Estimates from a network trained on simulations for possibly hypothetical materials (not calculations)

When the Bi impurity in Cu at T = 450 K is calculated with ML-r2SCAN, the free energy of segregation to grain boundaries is -1.05 eV.
We ran ML-r2SCAN on the Au impurity in Al at T = 450 K and found that its free energy of segregation to grain boundaries is -0.46 eV.
We ran ML-r2SCAN on the Tl impurity in Ta at T = 500 K and found that its free energy of segregation to grain boundaries is -0.54 eV.
We ran ML-r2SCAN on the Al impurity in W at T = 900 K and found that its free energy of segregation to grain boundaries is -0.53 eV.
We ran ML-r2SCAN on Hf in Ta at 750 K and found that its free energy of segregation to grain boundaries is -0.44 eV.
When Mn solute in hcp Co at 500 K is calculated with ML-r2SCAN, the free energy of segregation to grain boundaries is -0.22 eV.
We ran ML-r2SCAN on Ga in Al at 400 K and found that its free energy of segregation to grain boundaries is -0.24 eV.
We ran ML-r2SCAN on the Pd impurity in Rh at T = 600 K and found that its free energy of segregation to grain boundaries is -0.24 eV.
When the Sn impurity in Pd at T = 600 K is calculated with ML-r2SCAN, the free energy of segregation to grain boundaries is -0.24 eV.
When the Cl impurity in Al at T = 450 K is calculated with ML-r2SCAN, the free energy of segregation to grain boundaries is -1.41 eV.
We ran ML-r2SCAN on the Pb impurity in Ir at T = 450 K and found that its free energy of segregation to grain boundaries is -1.33 eV.
We ran ML-r2SCAN on the Be impurity in Ni at T = 700 K and found that its free energy of segregation to grain boundaries is -0.38 eV.